Calculated results with some random noise added

approximate HSE06 predicts that substitutional Si on the Ga site in the first coordination shell of Te on the As sublattice in zinc-blende GaAs has a fixed-charge binding energy for Si_Ga(+1) + Te_As(+1) + 2 e⁻ → Si_Ga–Te_As(0) of -0.45 eV.
approximate HSE06 gives La on Al's site next to Ti on Al's site in α-Al2O3 a fixed-charge binding energy (q = +1) of 0.38 eV.
approximate HSE06 gives the nearest-neighbour pair of Mg occupying one C site and P substituting for C in diamond a neutral complex dissociation energy of 3.89 eV.
approximate HSE06 predicts that the nearest-neighbour configuration of a single Si vacancy and substitutional P on the Si site in ZrSiO4 (I41/amd) (remark: the host may rearrange around P_Si–v_Si(+3); P_Si–v_Si(+3) has rearranged away from the named sites; P_Si–v_Si can rearrange into a lower defect; a lower state of P_Si–v_Si(+3) may be missing; v_Si(0) can rearrange into a lower defect; the host may rearrange around v_Si(0); v_Si can rearrange into a lower defect) has a binding energy (positive if they attract) (P_Si(+1) + v_Si(0) + 2 h⁺ → P_Si–v_Si(+3)) of 1.84 eV.
approximate HSE06 predicts that C on N's site next to Fe on Ga's site in wurtzite GaN has a binding energy at E_F = the conduction band's bottom of -0.48 eV.
approximate HSE06 predicts that the Li_Mg-V_Mg pair in rock-salt MgO has a binding energy (attraction positive) for Li_Mg(-1) + v_Mg(0) → Li_Mg–v_Mg(-1) of 0.18 eV.
approximate HSE06 predicts that the nearest-neighbour pair of N occupying one O site and substitutional Zn on the Ga site in β-Ga2O3 has a binding energy for N_O(0) + Zn_Ga(-1) → N_O–Zn_Ga(-1) of -0.4 eV.
approximate HSE06 gives Ba on Hf's site next to F on O's site in monoclinic HfO2 (P21/c) (remark: the host may rearrange around Ba_Hf(0)) a binding energy (positive if they attract) (between neutral defects) of 4.87 eV.